Estimates for ideal, clean interfaces

Within ML-estimated r2SCAN+rVV10, InGaAs2 (100) [P-4m2] [zincblende (110)] with a Zn2SnO4 (001) [Imma] [spinel (100)] overlayer is found to have a separation work of 1.25 J m⁻².
Pm-3m CoAl(111) on Fm-3m Ac(111) was studied in ML-estimated r2SCAN+rVV10, where its separation work equals 3.75 J m⁻².
P63/mmc Zr(0001) on P63/mmc Li3P(10-10) was studied in ML-estimated r2SCAN+rVV10 (remark: this method failed a lab check: work of separation), where its separation work equals 1.38 J m⁻².
W (100) [Im-3m] with a Pd3S (110) [Cmcm] overlayer was studied in ML-estimated r2SCAN+rVV10, where its separation work equals 4.72 J m⁻².
Ir2P (111) [Fm-3m] with a Pd2B (010) [Pnnm] overlayer was studied in ML-estimated r2SCAN+rVV10, where its separation work equals 3.23 J m⁻².
Im-3m W(110) on Fm-3m CoO(100) was studied in ML-estimated r2SCAN+rVV10 (remark: this method failed a lab check: work of separation), where its separation work equals 1.44 J m⁻².
P63/mmc Ru(10-10) on P6/mmm YbSi2(10-11) was studied in ML-estimated r2SCAN+rVV10, where its separation work equals 4.02 J m⁻².
Within ML-estimated r2SCAN+rVV10, an Ag (111) coating on LaPO4 (010) (remark: this method failed a lab check: a work of adhesion's change between two substrates) is found to have an ideal work of separation (W_sep) of 0.51 J m⁻².
TiGa3 (101) [I4/mmm] with a Li (111) [Im-3m] overlayer was studied in ML-estimated r2SCAN+rVV10, where its separation work equals 2.1 J m⁻².
Within ML-estimated r2SCAN+rVV10, Zr5Te6 (11-20) [P-3m1] with a NiMnSb (111) [F-43m] overlayer is found to have a separation work of 1.93 J m⁻².
Within ML-estimated r2SCAN+rVV10, TmTl (111) [Pm-3m] with a Re (10-11) [P63/mmc] overlayer is found to have a separation work of 3.12 J m⁻².
InN (11-20) [P63mc] with a PdAs2 (100) [Pa-3] overlayer was studied in ML-estimated r2SCAN+rVV10 (remark: this method failed a lab check: work of separation), where its separation work equals 2.34 J m⁻².
CdS (11-20) [P63mc] with a NbFeSb (110) [F-43m] overlayer was studied in ML-estimated r2SCAN+rVV10, where its separation work equals 1.48 J m⁻².
Within ML-estimated r2SCAN+rVV10, Hf (0001) [P63/mmc] with a Ti3AlN (100) [Pm-3m] overlayer is found to have a separation work of 3.67 J m⁻².
AuSn (10-10) [P63/mmc] with a Pt (111) [Fm-3m] overlayer was studied in ML-estimated r2SCAN+rVV10, where its separation work equals 2.47 J m⁻².
AgAlTe2 (110) [I-42d] with a W (110) [Im-3m] overlayer was studied in ML-estimated r2SCAN+rVV10 (remark: this method failed a lab check: work of separation), where its separation work equals 2.01 J m⁻².
an AgMg (110) coating on anatase-structured TiO2 (001) was studied in ML-estimated r2SCAN+rVV10 (remark: this method failed a lab check: a work of adhesion's change between two substrates), where its ideal work of separation (W_sep) equals 1.34 J m⁻².
a Pt3Sn (111) coating on LaOBr (001) was studied in ML-estimated r2SCAN+rVV10 (remark: this method failed a lab check: a work of adhesion's change between two substrates), where its ideal work of separation (W_sep) equals 0.43 J m⁻².
Within ML-estimated r2SCAN+rVV10, RuIn3 (101) [P42/mnm] with a Cr (110) [Im-3m] overlayer (remark: this method failed a lab check: work of separation) is found to have a separation work of 2.81 J m⁻².
PaAs2 (001) [P4/nmm] with a Pt3Si (110) [C2/m] overlayer was studied in ML-estimated r2SCAN+rVV10, where its separation work equals 2.4 J m⁻².
Within ML-estimated r2SCAN+rVV10, HfC (100) [Fm-3m] with a FeNi3 (100) [Pm-3m] overlayer is found to have a separation work of 3.04 J m⁻².
Within ML-estimated r2SCAN+rVV10, FeB (110) [Pnma] with a MgPd (100) [Pm-3m] overlayer is found to have a separation work of 2.99 J m⁻².
a Ce (111) coating on KCl (001) was studied in ML-estimated r2SCAN+rVV10 (remark: this method failed a lab check: a work of adhesion's change between two substrates), where its ideal work of separation (W_sep) equals 0.48 J m⁻².
TlErS2 (0001) [R-3m] with a CuInO2 (01-12) [R-3m] overlayer was studied in ML-estimated r2SCAN+rVV10, where its separation work equals 0.38 J m⁻².
YB2 (10-11) [P6/mmm] with a CoSi2 (110) [Fm-3m] overlayer was studied in ML-estimated r2SCAN+rVV10, where its separation work equals 2.96 J m⁻².
BaMoO3 (100) [Pm-3m] with a HfTe3 (001) [P21/m] overlayer was studied in ML-estimated r2SCAN+rVV10, where its separation work equals 1.18 J m⁻².
a CuPd (110) coating on W2C (101) was studied in ML-estimated r2SCAN+rVV10 (remark: this method has passed no lab check, and failed one on pairs that react), where its ideal work of separation (W_sep) equals 3.73 J m⁻².
Within ML-estimated r2SCAN+rVV10, Al (111) [Fm-3m] with a Cu2SnTe3 (010) [Imm2] overlayer is found to have a separation work of 0.89 J m⁻².
I4/mmm TiH2(101) on P42/mnm MnO2(101) was studied in ML-estimated r2SCAN+rVV10 (remark: this method failed a lab check: work of separation), where its separation work equals 2.89 J m⁻².
CsPbBr3 (110) [Pm-3m] with a SrF2 (110) [Fm-3m] overlayer was studied in ML-estimated r2SCAN+rVV10, where its separation work equals 0.38 J m⁻².
a CuAu (101) coating on CaCO3 (10−14) was studied in ML-estimated r2SCAN+rVV10 (remark: this method failed a lab check: a work of adhesion's change between two substrates), where its ideal work of separation (W_sep) equals 0.64 J m⁻².
Within ML-estimated r2SCAN+rVV10, CaAgP (10-10) [P-62m] with an Al2O3 (0001) [R-3c] overlayer is found to have a separation work of 1.92 J m⁻².